Estimates, from a fitted model

The ML-estimated C_44 of Mg₀.₄Pt₀.₆ has a value of 69 gigapascals.